Estimates for ideal, clean interfaces

formula & method & remark & result \\
\hline
Ir$_{3}$Ge$_{7}$ (100)/cubic CdS (100) interface & ML-predicted r2SCAN+rVV10 & this method failed a lab check: work of separation & ideal work of separation (W$_{sep}$) 1.5 J m-2 \\
PtTe (0001)/BaTiSi$_{3}$O$_{9}$ (0001) interface & ML-predicted r2SCAN+rVV10 & this method failed a lab check: work of separation & ideal work of separation (W$_{sep}$) 0.4 J m-2 \\
Fm-3m Cu(100) on Fm-3m Ag(100) & ML-predicted r2SCAN+rVV10 & - & ideal work of separation (W$_{sep}$) 2.7 J m-2 \\
TiSi$_{2}$ (010) [Cmcm]/NbRh$_{3}$ (100) interface & ML-predicted r2SCAN+rVV10 & - & ideal work of separation (W$_{sep}$) 4.9 J m-2 \\
Pmmn Cu3Ge(100) on I41/a SrMoO4(101) & ML-predicted r2SCAN+rVV10 & this method failed a lab check: work of separation & ideal work of separation (W$_{sep}$) 0.5 J m-2 \\
Ir$_{3}$Si (001)/polar orthorhombic ZrO$_{2}$ (100) interface & ML-predicted r2SCAN+rVV10 & this method failed a lab check: work of separation & ideal work of separation (W$_{sep}$) 1.8 J m-2 \\
YGe$_{3}$ (010)/FePd (101) interface & ML-predicted r2SCAN+rVV10 & - & ideal work of separation (W$_{sep}$) 3.1 J m-2 \\
YP (100)/hexagonal MoS$_{2}$ (0001) interface & ML-predicted r2SCAN+rVV10 & this method failed a lab check: work of separation & ideal work of separation (W$_{sep}$) 0.5 J m-2 \\
P6/mmm SrAg5(0001) on P-3m1 PtSe2(0001) & ML-predicted r2SCAN+rVV10 & - & ideal work of separation (W$_{sep}$) 1.1 J m-2 \\
Cmc21 K2S3(010) on P4/nmm WO3(001) & ML-predicted r2SCAN+rVV10 & - & ideal work of separation (W$_{sep}$) 0.6 J m-2 \\
tetragonal YSi$_{2}$ (001)/GaAs (110) interface & ML-predicted r2SCAN+rVV10 & this method failed a lab check: work of separation & ideal work of separation (W$_{sep}$) 0.9 J m-2 \\
VTc (110)/LaPd$_{3}$ (100) interface & ML-predicted r2SCAN+rVV10 & - & ideal work of separation (W$_{sep}$) 4 J m-2 \\
WSi$_{2}$ (001)/Sc$_{2}$O$_{3}$ (100) interface & ML-predicted r2SCAN+rVV10 & this method failed a lab check: work of separation & ideal work of separation (W$_{sep}$) 1.7 J m-2 \\
FeAl$_{6}$ (100)/CaCl$_{2}$ (010) interface & ML-predicted r2SCAN+rVV10 & this method failed a lab check: work of separation & ideal work of separation (W$_{sep}$) 0.5 J m-2 \\
Lu (0001)/LaPt$_{2}$ (111) interface & ML-predicted r2SCAN+rVV10 & - & ideal work of separation (W$_{sep}$) 3.1 J m-2 \\
Sb(0001) on HfN(001) (rock salt structure) & ML-predicted r2SCAN+rVV10 & this method has passed no lab check, and failed one on pairs that react & separation work 1.2 J m-2 \\